Estimates from a network trained on simulations for possibly hypothetical materials.

[ML-RPBE] Sn5S4 (301) surface (I4/m): adsorption energy of OH by RPBE = 0.2 eV
[ML-r²SCAN+rVV10 with HSE06 band edges] Se (P3121), interstitial H (remark: further charges may be stable): transition level above valence band (0/-1) = 0.8 eV
[ML-r²SCAN+rVV10 with HSE06 band edges] single-layer TiS3/1T-TaSe2 (remark: this method failed a lab check): electron barrier = 0.5 eV
[ML-r²SCAN+rVV10] C17H17N3O (P21): estimated band gap = 3.2 eV
[ML-HSE06 hybrid DFT] Mg3P16Te3 (Pmn21): estimated band gap = 1.3 eV
[ML-r²SCAN+rVV10] cubic CaF2(111) covered by cubic Fe4N(110) (remark: this method failed a lab check): work of separation = 0.8 J/m²
[ML-r2SCAN meta-GGA] FrMg16In7S15Br3 (P-3): resistivity at 300 K = 59 μΩ cm
[ML-r2SCAN meta-GGA] Sc5HfCu6 (Immm), neutral copper-site vacancy, Cu-rich: formation energy = 1.2 eV
[ML-r²SCAN+rVV10] glassy Ga-Si-W-O (cation ratio Ga:Si:W = 61:27:12) (remark: a learned potential made the glass): formation energy = -2.3 eV/atom
[ML-r²SCAN+rVV10] amorphous Ti67Te33 oxide (remark: a learned potential made the glass): Young's modulus = 80 GPa
[ML-r²SCAN+rVV10] amorphous Si60Al21Zr10B9 oxynitride with 50% N (remark: a learned potential made the glass): formation energy = -2.0 eV/atom
[ML-r²SCAN+rVV10] amorphous Ag21Ga3Ge8S68 (remark: a learned potential made the glass): Young's modulus = 28 GPa
[ML-r2SCAN meta-GGA] orthorhombic lanthanum manganese oxide, neutral oxygen-site vacancy, O-rich: formation energy = 4.4 eV
[ML-HSE06 with spin–orbit coupling] Si1−xGex (x = 0.65625)/Si1−xGex (x = 0.90625) heterojunction, pseudomorphic on GaAs(110) (remark: this method failed a lab check): hole barrier from the first layer into the second = -0.2 eV
[ML-r2SCAN meta-GGA] Nb3W2Mo (Imma): formation energy = -0.1 eV per atom
[an ML model of the study of a defect (r²SCAN, against HSE06's band edges)] Ga4SiO8 (C2/m), interstitial Ir (remark: further charges may be stable): defect's formation energy in mid-gap, under the growth that favours it = 3.0 eV
[ML-r²SCAN+rVV10 with HSE06 band edges] rubidium triiodide (Pnma), selenium substituting for iodine (remark: further charges may be stable): transition level above valence band (0/-1) = 1.2 eV
[ML-r2SCAN meta-GGA] glassy Al-Si-Y-O (cation ratio Al:Si:Y = 71:19:10) (remark: a learned potential made the glass): static dielectric constant = 8
[ML-HSE06 with spin–orbit coupling] AlAs0.4375Sb0.5625/InP on In0.8125Al0.1875As(001) (remark: this method failed a lab check): hole barrier from the first layer into the second = 0.4 eV
[ML-DD-r²SCANH with spin-orbit coupling] Ga3InSb4 (P-43m): estimated band gap = 0.4 eV
[ML-r2SCAN meta-GGA] amorphous SiO2/HfO2 gate stack with 75% Ga–25% Be oxide dipole layer (remark: a learned potential made the glass; this method failed a lab check; the HfO2 is largely crystalline): threshold shift = 0.13 V
[ML-r²SCAN+rVV10] LaSbP (P4/nmm): formation energy = -1.2 eV per atom
[ML-PBEsol with spin–orbit coupling] PdGe2 (Pnnm): resistivity at 300 K = 25 μΩ cm
[ML-r²SCAN with HSE06 band edges] In8Ga7CoO24 (Fddd), magnesium substituting for indium, at the allowed chemical potentials that minimize its formation energy (remark: further charges may be stable): formation energy with Fermi level in mid gap = 1.1 eV
[ML-r²SCAN+rVV10] Y11TaTe5Se12 (P2_1): formation energy = -1.9 eV per atom
[ML-r2SCAN meta-GGA] HfZrAu2Sb2 (114) surface (I4mm): surface energy = 0.9 J/m²
[ML-r2SCAN meta-GGA] Th2CoSi3 (P6/mmm): plasma frequency = 2.5 eV
[ML-r²SCAN+rVV10 with HSE06 band edges] P213 ZrOS(100) on Pnnm FeP2(010): valence offset (film less substrate) = -1.2 eV
[ML-HSE06 with spin–orbit coupling] CdS1−xSex (x = 0.4375)/InAs1−xPx (x = 0.6875) heterojunction, pseudomorphic on GaAs0.125Sb0.875(110) (remark: this method failed a lab check): hole barrier from the first layer into the second = -0.8 eV
[ML-r2SCAN meta-GGA] LaCu2Mo6F9 (I-4), at a temperature of 300 K: isotopically pure lattice thermal conductivity = 1.8 W/(m K)
[ML-r2SCAN meta-GGA] Zr5Sc4Zn6Rh5 (Cmcm): formation energy = -0.6 eV per atom
[ML-r2SCAN meta-GGA] Ni3Ga on amorphous ZrO2 (remark: a learned potential made the glass): unrelaxed work of separation = 1.5 J/m²